EuIn9Cu7B7Rh14 in P-3m1 | ML-DFT-r2SCAN | plasma frequency 2.9 eV
Ca3Ti in Cmcm | ML-DFT-r2SCAN | plasma frequency 1.8 eV
TaNi2N2 in Pnma | ML-r²SCAN+rVV10 | plasma frequency 2.6 eV
FeNiPt3 in C2/c | ML-DFT-r2SCAN | plasma frequency 4.7 eV
YZr3Zn4 in R-3m | ML-DFT-r2SCAN | plasma frequency 2.5 eV
Ba2PtZn3Sn4 in P-4m2 | ML-DFT-r2SCAN | plasma frequency 4.4 eV
AuGeTe2 in Pmm2 | ML-DFT-r2SCAN | plasma frequency 6.4 eV
CaGa2Al in Cmcm | ML-DFT-r2SCAN | plasma frequency 4.7 eV
Ba2V2Zn3 in C2/m | ML-DFT-r2SCAN | plasma frequency 2.0 eV
SrHfMn in Pca21 | ML-DFT-r2SCAN | plasma frequency 1.9 eV
La3Ir4Si4 in Immm | ML-DFT-r2SCAN | plasma frequency 3.0 eV
Rh5MoCr6 in Cmmm | ML-DFT-r2SCAN | plasma frequency 3.8 eV
Pd5Co3 in Fmmm | ML-DFT-r2SCAN | plasma frequency 5.8 eV
MgRu3 in P-3m1 | ML-DFT-r2SCAN | plasma frequency 5.5 eV
Al3In4Ir9Au24 in P21/m | ML-DFT-r2SCAN | plasma frequency 3.6 eV
Ca6Cr2Al in C2/m | ML-DFT-r2SCAN | plasma frequency 2.1 eV